| Compound | Symmetry | Theory | Remark | Result |
|---|---|---|---|---|
| Nb₀.₄₁Sc₀.₄₁Zr₀.₁₈Ox glass | - | ML-r2SCAN with HSE06's shift | a learned potential made the glass; this method failed a lab check | estimated Tauc gap 4.42 eV |
| Se₀.₆₄As₀.₃₆ glass | - | ML-r2SCAN+rVV10 | a learned potential made the glass | density 4.39 g/cm³ |
| diamond(001) covered by Ta₃Sn | - | ML-r²SCAN | - | interface energy 3.62 J/m² |
| CdCs₂GeTe₄ | C2/c, #15 | ML-r2SCAN+rVV10 | - | mean electron effective mass 0.59 electron masses |
| C₅H₈LiPO₄ | P2₁2₁2₁, #19 | ML-r2SCAN+rVV10 | - | hole mass 9.8 m_e |
| Ba3Zn3TeO5 | P4/nmm | ML-r2SCAN+rVV10 | - | mean electron effective mass 0.29 electron masses |
| film of tetragonal ZrO₂(001) on tetragonal Hg₂GeSe₄(001) | - | ML-r2SCAN+rVV10 | this method failed a lab check | work of separation 0.39 J/m² |
| Zr9W2C11 | P63mc | ML-r²SCAN | - | bulk modulus 251 GPa |
| Re dissolved in Al at 800 K | - | ML-r²SCAN | - | free energy of segregation to grain boundaries -0.29 eV |
| Sr₀.₅Ba₀.₅ZrO₃/BaTiO₃ interface on KTa₀.₇₅Nb₀.₂₅O₃(001) | - | an ML model of a dielectric-dependent hybrid + spin-orbit coupling | this method failed a lab check | hole barrier from the first layer into the second -0.77 eV |
| Pm-3m YMg(110) on I23 Bi12SiO20(100) | - | ML-r2SCAN+rVV10 with HSE06 band edges | this method failed a lab check | electron barrier 0.54 eV |
| Rh(110) contact to monolayer GaS | - | ML-r2SCAN+rVV10 | - | unrelaxed work of separation 1.44 J/m² |